Estimates, from a fitted model

Table. ML-estimated band gap [eV].
InSnPSe: 0.65
TiTl0.9Ag0.1S2: 0.89
P2_1 RbLaGeSe4: 2.48
Li3Sr0.2Ca0.8MnN3: 1.23
Zn2NBr0.69I0.31: 3.01
BAsS4: 2.67
SrNi0.85Au0.15S3: 0.89
Hg3Br4O: 2.64
Sn3TeO6: 2.78
SeO: 3.07
Rb2ZnSnTe4: 1.24
Cmcm CsLa2AgSe4: 2.06
BeH6N2F2: 7.73
Zn0.5Cd1.5NCl: 2.32
Yb2CdO4: 4.11
Hg3AsSe4Cl: 2.15
AgIn3As2Te2: 0.35
Zn1.5Pt0.5H6C6N9Cl: 4.51
ScPS3: 2.28
Sr3Bi(IO4)3: 3.38
BaNiIn2O5: 1.92
TaCd2N3: 1.94
R-3m GdNaSe2: 3.04
Br2F6O5W: 3.91
K0.3Na0.7NbWO6: 3.41
CsTbZnS3: 3.26
DyGd2ClO4: 5.08
Si0.99Ge0.01: 1.11
NaSi2As3: 1.58
Hg2GeSe0.05S3.95: 2.12
Pnma Ba(GdSe2)2: 2.23
H4IrNO4: 2.51